Estimated by a model fitted to DFT

crystal & space group & case & method & result \\
\hline
wurtzite gallium mononitride & P6$_{3}$mc, hexagonal & defect pair of an oxygen dopant on a nitrogen site and the sodium interstitial & estimated HSE06 & pairing energy (positive means attraction) for $\mathrm{O_{N}}^{+1}$ + $\mathrm{Na_{i}}^{+1}$ + 2 e⁻ -> ($\mathrm{O_{N}}$-$\mathrm{Na_{i}}$)$^{0}$ -0.22 eV \\
zinc-blende carborundum & - & defect pair of the cobalt interstitial and the potassium interstitial & ML-HSE06 & pairing energy (positive means attraction) for neutral defects -0.22 eV \\
monoclinic hafnium(IV) oxide & P2$_{1}$/c, monoclinic & defect pair of a bromine dopant on an oxygen site and a fluorine dopant on an oxygen site & ML-HSE06 & pairing energy (positive means attraction) for $\mathrm{Br_{O}}^{+1}$ + $\mathrm{F_{O}}^{+1}$ -> ($\mathrm{Br_{O}}$-$\mathrm{F_{O}}$)$^{+2}$ 0.02 eV \\
diamond cubic elemental silicon & - & defect pair of an aluminum substitutional and the sodium interstitial & estimated HSE06 & pairing energy (positive means attraction) for neutral defects 1.71 eV \\
bixbyite In2O3 & Ia-3 & interstitial F next to interstitial N & ML-HSE06 & pairing energy (positive means attraction) for $\mathrm{F_{i}}^{-1}$ + $\mathrm{N_{i}}^{+2}$ -> ($\mathrm{F_{i}}$-$\mathrm{N_{i}}$)$^{+1}$ 1.14 eV \\
monoclinic zirconium(IV) oxide & - & defect pair of a copper dopant on a zirconium site and a tantalum dopant on a zirconium site & surrogate HSE06 & pairing energy (positive means attraction) for $\mathrm{Cu_{Zr}}^{-3}$ + $\mathrm{Ta_{Zr}}^{0}$ -> ($\mathrm{Cu_{Zr}}$-$\mathrm{Ta_{Zr}}$)$^{-3}$ 0.23 eV \\
alpha-quartz silicon(IV) oxide & - & defect pair of a calcium dopant on a silicon site and the sodium interstitial & ML-predicted HSE06 & pairing energy (positive means attraction) for $\mathrm{Ca_{Si}}^{0}$ + $\mathrm{Na_{i}}^{+1}$ -> ($\mathrm{Ca_{Si}}$-$\mathrm{Na_{i}}$)$^{+1}$ 1.09 eV \\
h-boron nitride & P6$_{3}$/mmc, hexagonal & defect pair of an aluminum dopant on a boron site and a tungsten dopant on a boron site & ML-HSE06 & pairing energy (positive means attraction) for $\mathrm{Al_{B}}^{-1}$ + $\mathrm{W_{B}}^{-1}$ -> ($\mathrm{Al_{B}}$-$\mathrm{W_{B}}$)$^{-2}$ 0.84 eV \\
alpha-aluminum(III) oxide & R-3c, rhombohedral & defect pair of a silver dopant on an aluminum site and a carbon dopant on an oxygen site & ML-estimated HSE06 & pairing energy (positive means attraction) for $\mathrm{Ag_{Al}}^{-1}$ + $\mathrm{C_{O}}^{+4}$ -> ($\mathrm{Ag_{Al}}$-$\mathrm{C_{O}}$)$^{+3}$ 4.39 eV \\
wurtzite aluminium nitride & P6$_{3}$mc, hexagonal & defect pair of a boron dopant on an aluminum site and a rhenium dopant on an aluminum site & ML-HSE06 & pairing energy (positive means attraction) for Fermi level at the valence band maximum -0.23 eV \\